orthorhombic CaNi5P3 (Cmcm) was studied in ML-r2SCAN, where its real permittivity ε′ at 633 nm equals -2.6.
neodymium aluminate perovskite (R-3c) was studied in ML-HSE06, where its high-frequency polarizability α_∞ equals 6.50 Å³ per formula unit.
Within ML-r2SCAN, tetragonal Os4ZrV (P4/mmm) is found to have an unscreened Drude plasma energy of 5.17 eV.
Zn20Ga4Ni21Pd3 (Cmmm) was studied in ML-r2SCAN, where its imaginary part of the interband dielectric function at 2 eV equals 12.1.
NaCl-type ytterbium phosphide was studied in ML-r2SCAN, where its imaginary part of the interband dielectric function at 5 eV equals 7.32.
Within ML-HSE06, a (110)-oriented surface of monoclinic BaP2 (Cc) (from the bulk band edges) is found to have an electron affinity χ of 2.27 eV.
Within ML-r²SCAN+rVV10, Te46Ti54 glass (remark: a learned potential made the glass) is found to have an average atomic coordination of 7.5.
Within ML-r²SCAN+rVV10, monoclinic Mn3Zn4Ga2As2S7 (P2) is found to have a predicted change in the smallest direct energy gap per unit volumetric strain of 0.41 eV.
Within ML-r2SCAN, trigonal Ti2Hg4N (P-3m1) is found to have a ρλ product along the least favorable axis of 40.7 ×10⁻¹⁶ Ω m².
Within ML-r²SCAN+SOC, trigonal CdAlNpO6 (P-31c) is found to have a conduction band spin splitting parameter α_c of 0.0000 eV Å.
Within ML-r2SCAN, orthorhombic CsZn3In5Au10 (Imm2) is found to have a minimum principal-axis bare plasma energy ħω_p,min of 3.92 eV.
Within ML-r2SCAN, orthorhombic CsNaZrO3 (Cmcm) is found to have a second-order elastic constant C66 of 19.8 GPa.